Approximate values: calculated results with some random noise added.

Within approximate HSE, the migration energy barrier along the [0 0 1] direction for Li interstitial migration in silica (P3221, α-quartz, 1+ charge state) comes to 0.54 eV.
Entry for Br interstitial migration in germanium dioxide (P3121, α-quartz, 1- charge state): approximate HSE migration energy barrier along the [0 0 1] direction = about 0.41 eV.
Evaluating the Em (3D) for Ge interstitial migration in strontium titanate (I4/mcm, tetragonal, 4+ charge state) with approximate HSE gives about 1.02 eV.
Approximate r²SCAN predicts the migration energy barrier along the [0 1 0] direction for Au migration by the vacancy mechanism in NiSi (Pnma, orthorhombic, on Ni's site, paired with a vacancy of Ni) to be about 3.4 eV.
Applied to Cu interstitial migration in indium oxide (Ia-3, bixbyite, 2+ charge state, unpaired electrons: 1), approximate HSE gives the Em (3D) as about 0.49 eV.
Modelling vacancy-assisted diffusion of substitutional Si on Zn sites in zinc selenide (neutral charge state) with approximate HSE, one finds that the Em (3D) is 2.49 eV.
As for Pd migration by the interstitial mechanism in Y3Al5O12 (Ia-3d, garnet, charge +2), the Em (3D) with approximate r²SCAN comes out at 1.09 eV.
Method: approximate r²SCAN; property: migration barrier within the (0 1 0) plane; structure: H interstitial migration in yttrium fluoride (Pnma, orthorhombic, 1+ charge state); value: about 0.8 eV.
Entry for Sn interstitial migration in scandium oxide (Ia-3, bixbyite, 4+ charge state): approximate HSE Em (3D) = about 2.71 eV.
Evaluating the migration energy barrier along the [1 1 0] direction for vacancy-assisted diffusion of substitutional Zr on Ge sites in germanium dioxide (P42/mnm, rutile, 4- charge state) with approximate HSE gives 3.1 eV.
The migration barrier within the (0 0 1) plane that approximate HSE assigns to La migration by the vacancy mechanism in GaN (P63mc, wurtzite, on Ga's site, paired with a vacancy of Ga, charge -3) is 3.06 eV.
Using approximate HSE, we find that the Em (3D) for vacancy-assisted diffusion of substitutional Li on Cd sites in cadmium telluride (3- charge state) (remark: The guest and the vacancy have formal charges of one sign, so they may repel, and be kept together only by the definition) is about 0.64 eV.
The migration barrier within the (0 0 1) plane obtained with approximate HSE for N interstitial migration in InGaAs2 (P-4m2, ordered zinc-blende, neutral charge state, unpaired electrons: 1) (remark: In r2SCAN, at the highest saddle, a mostly filled level lies 0.45 eV above the host's conduction edge, so with that method's gap the defect may not hold this charge there) is about 0.8 eV.
[approximate HSE] The migration energy barrier along the [0 1 0] direction for B migration by the interstitial mechanism in YF3 (Pnma, orthorhombic, charge +3) is about 1.40 eV.
